# Learned estimates of DFT results for possibly hypothetical materials

[ML-r2SCAN with HSE06's shift] amorphous Sn–Ge–Zn–Al–O (18.1 at.% Sn, 11.5 at.% Ge, 3.5 at.% Zn, 1.7 at.% Al and 65.2 at.% O) (remark: a learned potential made the glass; this method failed a lab check): estimated Tauc gap = 2.69 eV
[ML-r2SCAN meta-GGA] ZrB2 on top of AlGaSb2(001): interface energy = 1.91 J/m²
[ML-r2SCAN+rVV10] DyI2F in I4/m, no. 87, (100)-oriented surface: surface energy = 0.15 J/m²
[ML-r2SCAN+rVV10] bilayer TiGeTe4 (remark: this method failed a lab check): work of separation = 0.352 J/m²
[ML-r2SCAN+U] PrFe3NiF14 in P-1, no. 2: shear modulus = 31.3 GPa
[ML-HSE06 hybrid DFT] SrCdO2 in Fdd2, no. 43: electronic permittivity = 3.80
[ML-r2SCAN meta-GGA] amorphous Zr–Sn–Hf–O (20.7 at.% Zr, 6.7 at.% Sn, 6 at.% Hf and 66.7 at.% O) (remark: a learned potential made the glass): static dielectric constant = 20.6
[ML-r2SCAN+rVV10] CdSiAsP in P212121, no. 19, (001)-oriented surface, from the bulk band edges: ionization potential = 5.41 eV
[ML-r2SCAN and r2SCAN+rVV10] Ga2SbP in I-42d, no. 122: static permittivity = 13.8
[ML-r2SCAN+rVV10] orthorhombic Fe3Al2Si4(010) grown on orthorhombic TiSi(001), coincidence cell 3 (remark: this method failed a lab check): work of separation = 3.09 J/m²
[ML-r2SCAN meta-GGA] RbAmO2 in Pna21, (110) surface: ionization potential = 1.80 eV
[ML-r2SCAN+rVV10] amorphous P49La47Sr4 oxide (remark: a learned potential made the glass): Young's modulus = 62 GPa
[ML-r2SCAN+U] Ag2Mn(AlO3)2 in R-3, no. 148: shear modulus = 48.8 GPa
[ML-r2SCAN with HSE06 band edges] YBS3O12 in C2/c, no. 15, Co-for-Y substitution (Co(Y)) (remark: further charges may be stable): transition level above valence band (0/-1) = 2.39 eV
[ML-r2SCAN with HSE06 band edges] YBi7O12 in P21/c, no. 14, vacant Y site (Va(Y)), at the chemical potential limit most favorable to the defect (remark: further charges may be stable): formation energy with Fermi level in mid gap = 1.04 eV
[an ML model of a dielectric-dependent hybrid+SOC] β-AlxIn1−xGaO3 (x = 0.75)/β-(InxGa1−x)2O3 (x = 0.25) interface, coherently strained to (−201)-oriented β-In0.5Ga1.5O3 (remark: this method failed a lab check): electron barrier from the first layer into the second = -0.52 eV